Estimates, from a fitted model

Just to confirm, the room-temperature ML-estimated Debye temperature of CrAgGeSe3 is 270 kelvin.
Note that the room-temperature ML-estimated enthalpy of formation of Na2CS3 is -0.74 eV/atom.